# A fitted model's guesses for materials that may not exist (not calculations)

We ran ML-r2SCAN meta-GGA on Nb4WBi2Si [I4/mcm] and found that its unscreened plasma energy of the conduction electrons is 2.88 eV. We ran ML-r2SCAN meta-GGA on tetragonal AlCa2In8 [P4/mmm] and found that its unscreened plasma energy of the conduction electrons is 5.97 eV.